Learned estimates of DFT results for real and hypothetical materials (not calculations)

When lithium magnesium bromide (Li₆MgBr₈) in Fm3̄m, no. 225 is calculated with ML-r2SCANh (remark: without LO-TO splitting), the highest Γ-point phonon frequency is 335 cm^-1.
When AgSScSe in P2₁, no. 4 is calculated with ML-DFT (r2SCAN) (remark: without LO-TO splitting), the highest Γ-point phonon frequency is 310 cm^-1.
We ran ML-r2SCAN+rVV10 on Ba₃Ca₃Cl₂InSe₈Y in P1, no. 1 (remark: without LO-TO splitting) and found that its highest Γ-point phonon frequency is 265 cm^-1.
When sodium cerium scandium sulfide (Na₃CeSc₂S₆) in C2/m, no. 12 is calculated with ML-r2SCAN+rVV10 (remark: without LO-TO splitting), the highest Γ-point phonon frequency is 328 cm^-1.
When AlBMgS₄ in I4̄, no. 82 is calculated with ML-DFT (r2SCAN) (remark: without LO-TO splitting), the highest Γ-point phonon frequency is 611 cm^-1.
When strontium magnesium iron hydride (Sr₄Mg₄Fe₃H₂₂) in C2/m, no. 12 is calculated with ML-DFT (r2SCAN) (remark: without LO-TO splitting), the highest Γ-point phonon frequency is 1854 cm^-1.
We ran ML-DFT (r2SCAN) on copper cobalt tin selenide (Cu₂CoSnSe₄) in P4̄2m, no. 111 (remark: without LO-TO splitting) and found that its highest Γ-point phonon frequency is 239 cm^-1.
When Ga₃Na₃O₁₂TeW in R3̄c, no. 167 is calculated with ML-DFT (r2SCAN) (remark: without LO-TO splitting), the highest Γ-point phonon frequency is 870 cm^-1.